Machine-learned estimates follow: all values approximate what the named method would give, and none is a calculation or measurement. Some random noise has been added.

Note on the O interstitial at the buried interface of PdIn (CsCl type)-covered SiGe(001) (remark: an idealized interface): segregation energy per dopant atom with surrogate DFT (r2SCAN) is -1.27 eV.
The value we adopt for the surrogate DFT (r2SCAN) energy of segregation (dopant at the optimal interface site minus dopant in the semiconductor) of interstitial Cr at the buried interface of Al-covered SiGe(001) (remark: an idealized interface) is -2.2 eV.
For In substituting for Ge at the junction of Zr₂Si and Ge(001) (remark: an idealized interface), we find the surrogate DFT (r2SCAN) best-site segregation energy (interface minus semiconductor interior) to be -0.9 eV.
Note that the surrogate DFT (r2SCAN) energy of segregation (dopant at the optimal interface site minus dopant in the semiconductor) for In at a site normally held by Si at the buried interface of Lu₀.₈Ti₀.₂O₁.₆-covered Si(001) (remark: an idealized interface; a learned potential made the glass) is about -0.02 eV.
Based on surrogate DFT (r2SCAN), the interfacial dopant segregation energy for a substitutional Mg atom at the boundary between Si(111) and a film of Zn (remark: an idealized interface) is estimated at about -1.8 eV.
For a system consisting of Ag at an interstitial site located at the Si(111)/CoSi₂ (fluorite type) boundary (remark: an idealized interface), the surrogate DFT (r2SCAN) interfacial segregation energy (energy at the preferred interface site, taking the semiconductor interior as zero) is about -0.6 eV.
For P occupying one Si site in the interfacial region of Sc/SiGe(001) (remark: an idealized interface), the interfacial segregation energy (energy at the preferred interface site, taking the semiconductor interior as zero) expected from surrogate DFT (r2SCAN) is -1.43 eV.
Note that the surrogate DFT (r2SCAN) segregation energy (minimum dopant energy over interface sites minus its energy within the semiconductor) for an interstitial Zn atom at the boundary between Si(001) and a film of IrSn (remark: an idealized interface) is -2.0 eV.
Next is N on the Si sublattice at the boundary between Si(111) and a film of MoAl₅ (relaxed from COD 1522874) (remark: an idealized interface), where surrogate DFT (r2SCAN) puts the segregation energy (energy change on moving the dopant from inside the semiconductor to its most stable interface site) at about -1.6 eV.
What does surrogate DFT (r2SCAN) give for the interfacial dopant segregation energy of an interface between Sc₂Pt and Si(001) containing B substituting for Si (remark: an idealized interface)? -1.1 eV.
In the surrogate DFT (r2SCAN) description of substitutional Ga on the Si site at the interface of Si(001) with an overlayer of ScTaO₄ (remark: an idealized interface; a learned potential made the glass), the segregation energy (energy change on moving the dopant from inside the semiconductor to its most stable interface site) is 0.1 eV.
What does surrogate DFT (r2SCAN) give for the segregation energy (best interface site versus semiconductor bulk, negative values favour pile-up) of the B_i defect in the interfacial region of Lu/SiGe(110) (remark: an idealized interface)? about -3.4 eV.
This section concerns one Zn atom in an interstitial position located at the SiGe(001)/Y₃Si₅ boundary (remark: an idealized interface), whose segregation energy per dopant atom in surrogate DFT (r2SCAN) is -2.7 eV.
Property: segregation energy (minimum dopant energy over interface sites minus its energy within the semiconductor); system: Pd at an interstitial site at the junction of PdGa (relaxed from COD 8103055) and Si(110) (remark: an idealized interface); surrogate DFT (r2SCAN) value: about -1.8 eV.
The dopant segregation energy (best interface site relative to the semiconductor interior, negative if the interface is preferred) that surrogate DFT (r2SCAN) assigns to Mn at an interstitial site where Ta meets Si(110) (remark: an idealized interface) is about -2.4 eV.
The surrogate DFT (r2SCAN) number for the interface segregation energy of the PdSn₄/Si(110) heterointerface hosting interstitial Zr (remark: an idealized interface) is -2.4 eV.
Turning to the Zr_i defect at the interface that Si(001) forms with CaGe (remark: an idealized interface), the surrogate DFT (r2SCAN) dopant segregation energy amounts to about -1.3 eV.
The predicted segregation energy (negative when the best interface site is more stable than a site inside the semiconductor) for a single Bi atom replacing Si at the plane of contact between Gd₃Si₅ and SiGe(110) (remark: an idealized interface), using surrogate DFT (r2SCAN), is about -2.0 eV.
